Estimates for ideal, clean interfaces

Task: estimate the ML-r2SCAN+rVV10 result for Ta$_{5}$N$_{6}$(10-10) on top of InPO$_{4}$(011) (remark: this method failed a lab check: work of separation).
Answer: work of separation 2.66 J/m²

Q: What does ML-r2SCAN+rVV10 give for Ta$_{5}$B$_{6}$(010) on top of V(110)?
A: The work of separation is 6.48 J/m².

Task: estimate the ML-r2SCAN+rVV10 result for Li(100) on top of TaGe$_{2}$(0001).
Answer: work of separation 1.94 J/m²

Task: estimate the ML-r2SCAN+rVV10 result for NiSb(10-10) on top of PbClF(001) (remark: this method failed a lab check: work of separation).
Answer: work of separation 0.25 J/m²

Q: What does ML-r2SCAN+rVV10 give for Ti$_{2}$GaN(0001) on top of TiGe$_{2}$(111)?
A: The work of separation is 3.72 J/m².

Task: estimate the ML-r2SCAN+rVV10 result for La(001) on ZnTiO3(10−14) (ilmenite structure) (remark: this method failed a lab check: a work of adhesion's change between two substrates).
Answer: work of separation 2.03 J/m²

Task: estimate the ML-r2SCAN+rVV10 result for Pd$_{4}$S(001) on top of Mn$_{3}$Ga(001).
Answer: work of separation 4.24 J/m²

Q: What does ML-r2SCAN+rVV10 give for LaAsTe(001) on top of KSnAs(10-10)?
A: The work of separation is 0.65 J/m².

Q: What does ML-r2SCAN+rVV10 give for Pt(100) on top of bcc W(110)?
A: The work of separation is 5.89 J/m².

Task: estimate the ML-r2SCAN+rVV10 result for ZrS(001) on top of LiF(100) (remark: this method failed a lab check: work of separation).
Answer: work of separation 0.29 J/m²

Task: estimate the ML-r2SCAN+rVV10 result for P63/mmc NbSe2(0001) on Pnma Ni2Si(100).
Answer: work of separation 1.7 J/m²

Task: estimate the ML-r2SCAN+rVV10 result for LaLuO$_{3}$(001) on top of InAs(110).
Answer: work of separation 1.28 J/m²

Task: estimate the ML-r2SCAN+rVV10 result for AgAlSe$_{2}$(101) on top of NaHoS$_{2}$(0001).
Answer: work of separation 0.55 J/m²

Task: estimate the ML-r2SCAN+rVV10 result for Fe(111) on top of PbTe(111) (remark: this method failed a lab check: work of separation).
Answer: work of separation 1.82 J/m²

Q: What does ML-r2SCAN+rVV10 give for Ni$_{3}$C(10-14) on top of MoP(0001)?
A: The work of separation is 4.78 J/m².

Q: What does ML-r2SCAN+rVV10 give for RuAl(110) on TaN-ended TaN(0001) (ε-TaN structure) (remark: this method has passed no lab check, and failed one on pairs that react)?
A: The work of separation is 2.77 J/m².

Q: What does ML-r2SCAN+rVV10 give for TmAu(100) on top of TaAs(103)?
A: The work of separation is 2.76 J/m².

Task: estimate the ML-r2SCAN+rVV10 result for In(001) on top of PaAs(100).
Answer: work of separation 1.12 J/m²

Q: What does ML-r2SCAN+rVV10 give for Ce(111) in contact with IrSi(011) (MnP structure) (remark: this method has passed no lab check, and failed one on pairs that react)?
A: The work of separation is 3.7 J/m².

Task: estimate the ML-r2SCAN+rVV10 result for Fm-3m Rh(100) on R-3c AlF3(01-12) (remark: this method failed a lab check: work of separation).
Answer: work of separation 0.42 J/m²

Q: What does ML-r2SCAN+rVV10 give for Imma BaAg2(011) on Fm-3m NaBr(110) (remark: this method failed a lab check: work of separation)?
A: The work of separation is 0.62 J/m².

Task: estimate the ML-r2SCAN+rVV10 result for Pt(100) on top of Pd(111).
Answer: work of separation 3.86 J/m²

Q: What does ML-r2SCAN+rVV10 give for MgI$_{2}$(01-11) on top of BaSnO$_{3}$(110)?
A: The work of separation is 0.86 J/m².

Q: What does ML-r2SCAN+rVV10 give for Li$_{3}$P(0001) on top of GaS(0001)?
A: The work of separation is 0.35 J/m².